A fitted model's guesses for materials that may not exist (not simulated directly).

ML-r²SCAN+U predicts that P₃CoSb₂O₉ (P2₁, monoclinic) (at a temperature of 300 K) has a lattice thermal conductivity κ_pure of isotopically pure material of 1.2 W/(m K).